Machine-learning estimates, not calculations

Within ML-estimated r²SCAN+rVV10, the NbPd<sub>3</sub>(001)/ThGe(100) interface is found to have a separation work of 3.02 J/m².

Within ML-estimated r²SCAN+rVV10, the YZn(110)/BP(110) interface (remark: this method failed a lab check: work of separation) is found to have a separation work of 2.5 J/m².

Within ML-estimated r²SCAN+rVV10, P4/mmm NbRu(110) on I4/mcm W5Si3(101) is found to have a separation work of 4.67 J/m².

Within ML-estimated r²SCAN+rVV10, the HoAs(100)/BaH<sub>2</sub>(100) interface (remark: this method failed a lab check: work of separation) is found to have a separation work of 1.08 J/m².

Within ML-estimated r²SCAN+rVV10, the La<sub>2</sub>Zr<sub>2</sub>O<sub>7</sub>(110)/BiOF(001) interface is found to have a separation work of 0.66 J/m².

the BaNb<sub>7</sub>O<sub>9</sub>(001)/LaOF(001) interface was studied in ML-estimated r²SCAN+rVV10 (remark: this method failed a lab check: work of separation), where its separation work equals 1.46 J/m².

Within ML-estimated r²SCAN+rVV10, a film of Ga(010) on Mg-terminated KMgF<sub>3</sub>(001) (remark: this method failed a lab check: a work of adhesion's change between two substrates) is found to have an ideal work of separation (W<sub>sep</sub>) of 0.3 J/m².

Within ML-estimated r²SCAN+rVV10, the HfMo<sub>2</sub>(111)/Ca(111) interface is found to have a separation work of 2.46 J/m².

Within ML-estimated r²SCAN+rVV10, a film of Pb(111) on Li<sub>3</sub>PO<sub>4</sub>(010) (remark: this method failed a lab check: a work of adhesion's change between two substrates) is found to have an ideal work of separation (W<sub>sep</sub>) of 0.35 J/m².

the YGe<sub>3</sub>(010)/Ti<sub>3</sub>AlN(110) interface was studied in ML-estimated r²SCAN+rVV10, where its separation work equals 4.08 J/m².

the IrO<sub>2</sub>(101)/Cu<sub>2</sub>GeTe<sub>3</sub>(121) interface was studied in ML-estimated r²SCAN+rVV10, where its separation work equals 1.32 J/m².

Within ML-estimated r²SCAN+rVV10, the TaSi<sub>2</sub>(0001)/K<sub>2</sub>Se(111) interface (remark: this method failed a lab check: work of separation) is found to have a separation work of 0.46 J/m².

I41/a ZrGeO4(112) on P42/nmc HfO2(101) was studied in ML-estimated r²SCAN+rVV10, where its separation work equals 3.12 J/m².

Within ML-estimated r²SCAN+rVV10, the V<sub>3</sub>B<sub>4</sub>(001)/PdAs<sub>2</sub>(100) interface is found to have a separation work of 3.22 J/m².

a film of Ba(110) on Nb-terminated Nb<sub>2</sub>AlC(0001) was studied in ML-estimated r²SCAN+rVV10 (remark: this method has passed no lab check, and failed one on pairs that react), where its ideal work of separation (W<sub>sep</sub>) equals 2.03 J/m².

Within ML-estimated r²SCAN+rVV10, the Mo(110)/SrBiO<sub>3</sub>(10-1) interface (remark: this method failed a lab check: work of separation) is found to have a separation work of 3.55 J/m².

Within ML-estimated r²SCAN+rVV10, the NdSe(100)/RbF(100) interface (remark: this method failed a lab check: work of separation) is found to have a separation work of 0.4 J/m².

the NbGe<sub>2</sub>(0001)/GaPO<sub>4</sub>(0001) interface was studied in ML-estimated r²SCAN+rVV10 (remark: this method failed a lab check: work of separation), where its separation work equals 2.23 J/m².

Within ML-estimated r²SCAN+rVV10, Pbcn AlTaO4(010) on I41/amd SrCu2O2(100) is found to have a separation work of 1.23 J/m².

Within ML-estimated r²SCAN+rVV10, Pm-3m ScRh3(110) on Pnma IrSi(010) is found to have a separation work of 4.31 J/m².

the LaSe(100)/BeO<sub>2</sub>H<sub>2</sub>(011) interface was studied in ML-estimated r²SCAN+rVV10 (remark: this method failed a lab check: work of separation), where its separation work equals 0.79 J/m².

the Nb<sub>3</sub>Te(110)/PtGe<sub>2</sub>(110) interface was studied in ML-estimated r²SCAN+rVV10, where its separation work equals 4.18 J/m².

a film of Na(110) on Al-terminated LiAlO<sub>2</sub>(101) was studied in ML-estimated r²SCAN+rVV10 (remark: this method failed a lab check: a work of adhesion's change between two substrates), where its ideal work of separation (W<sub>sep</sub>) equals 1.12 J/m².

Within ML-estimated r²SCAN+rVV10, the In(101)/RbDyO<sub>2</sub>(10-14) interface (remark: this method failed a lab check: work of separation) is found to have a separation work of 0.67 J/m².

a film of Sc(0001) on diamond-structured C(001) was studied in ML-estimated r²SCAN+rVV10 (remark: this method failed its lab check), where its ideal work of separation (W<sub>sep</sub>) equals 4.77 J/m².

Within ML-estimated r²SCAN+rVV10, P42/mnm Bi2MgO6(110) on F-43m VFeSb(110) is found to have a separation work of 4.57 J/m².

Within ML-estimated r²SCAN+rVV10, a film of Ce(111) on Hf-terminated SrHfO<sub>3</sub>(010) (remark: this method failed a lab check: a work of adhesion's change between two substrates) is found to have an ideal work of separation (W<sub>sep</sub>) of 1.78 J/m².

Within ML-estimated r²SCAN+rVV10, the TiGa<sub>3</sub>(001)/TiRe(111) interface is found to have a separation work of 4.52 J/m².

Within ML-estimated r²SCAN+rVV10, Fm-3m YSb(100) on P63/mmc BN(0001) (remark: this method failed a lab check: work of separation) is found to have a separation work of 0.3 J/m².

the YbHg(110)/MnPt(001) interface was studied in ML-estimated r²SCAN+rVV10, where its separation work equals 2.43 J/m².

Within ML-estimated r²SCAN+rVV10, Pnnm FeAs2(010) on I4/mmm RbAgO(110) is found to have a separation work of 0.37 J/m².

Within ML-estimated r²SCAN+rVV10, the Ir<sub>3</sub>Si<sub>4</sub>(100)/LaCuO<sub>2</sub>(01-12) interface (remark: this method failed a lab check: work of separation) is found to have a separation work of 2.36 J/m².